Output of a DFT surrogate for materials that may not exist (not calculations).

Formula	Theory	Specific interface energy γi [J m⁻²]
WRh3 on Si(111), with segregated Ca	ML-r2SCAN meta-GGA	-0.95